Calculated results with some random noise added

zinc-blende InP in F-43m, P vacancy by approximate HSE06 → transition level for +3/+1 relative to the VBM 0.18 eV
baddeleyite-type HfO2, S_O-V_O pair by approximate HSE06 (remark: a level of S_O–v_O may be missing) → location of ε(+1/0) above the valence band edge 4.44 eV
wurtzite GaN in P63mc, single Cd atom replacing Ga with Ca at a site normally held by Ga as its nearest neighbour by approximate HSE06 → (-1/-2) level measured from the valence band maximum 1.54 eV
β-Si3N4, nearest-neighbor pair of interstitial O and a Ge_Si substitution by approximate HSE06 (remark: the host may rearrange around Ge_Si–O_i(-2)) → 0/-2 level relative to the VBM 2.28 eV
4H-SiC, N_C-V_C complex by approximate HSE06 → E(+3/+2) − E_VBM 1.22 eV
HfZrO4 in Pc, V_O vacancy, an ordered alloy by approximate HSE06 → ε(+2/+1) above the valence band maximum 3.62 eV
monoclinic ZrO2 in P21/c, Mg on Zr's site next to Ta on Zr's site by approximate HSE06 → transition level above valence band (-1/-2) 4.89 eV
bixbyite Y2O3, F_O-Zr_Y pair by approximate HSE06 → ε(-1/-2) above the valence band maximum 5.4 eV
corundum (Al2O3), N in place of one O atom paired with a H_i interstitial by approximate HSE06 → position of the 0/-2 level above the VBM 7.11 eV
bulk hexagonal BN, Be replacing a B atom next to N at a B site by approximate HSE06 → +1/0 charge-state transition energy above the VBM 1.27 eV